Estimates, from a fitted model

# ML-estimated fundamental band gap [eV]; ML-estimated static dielectric constant; ML-estimated volume per atom [Å^3]; ML-estimated heat of formation [eV/atom]; ML-estimated Debye temperature Θ_D [K]
KCuIrS<sub>3</sub>, 0.95, 10.4, 20, -0.68, 230
Cs<sub>1.88</sub>Rb<sub>0.12</sub>TiCl<sub>6</sub>, 2.50, 7.1, 30, -2.10, 150
Ba0.95NaCd0.05SbSe3, 1.81, 16.4, 30, -1.18, 180
Ba<sub>0.7</sub>Ca<sub>0.3</sub>O, 4.54, 36.6, 19.0, -2.98, 330
Pr<sub>2</sub>Nb<sub>6</sub>BiIO<sub>19</sub>, 2.83, 48.4, 14.1, -2.84, 390
Ag<sub>0.1</sub>Pb<sub>0.9</sub>O, 2.35, 25.8, 19.0, -1.06, 170
PrTmS3, 2.24, 19.1, 23, -2.36, 280
Nd<sub>0.4</sub>La<sub>1.6</sub>O<sub>3</sub>, 5.08, 24.0, 16.9, -3.73, 360